# Neural-network predictions for possibly hypothetical materials

lithium in platinum at 900 K by ML-r2SCAN meta-GGA → grain-boundary segregation free energy ΔG_seg 0.04 eV
lithium in cobalt at 700 K by ML-r2SCAN meta-GGA → grain-boundary segregation free energy ΔG_seg -0.23 eV
barium in silver at 500 K by ML-r2SCAN meta-GGA → grain-boundary segregation free energy ΔG_seg -1.41 eV
Tl in Ir at 900 K by ML-r2SCAN meta-GGA → grain-boundary segregation free energy ΔG_seg -1.10 eV
Cd-doped hcp-Co at 600 K by ML-r2SCAN meta-GGA → grain-boundary segregation free energy ΔG_seg -0.59 eV
N in Ru at 800 K by ML-r2SCAN meta-GGA → grain-boundary segregation free energy ΔG_seg -1.10 eV
molybdenum in nickel at 750 K by ML-r2SCAN meta-GGA → grain-boundary segregation free energy ΔG_seg -0.28 eV
sodium in silver at 400 K by ML-r2SCAN meta-GGA → grain-boundary segregation free energy ΔG_seg -0.30 eV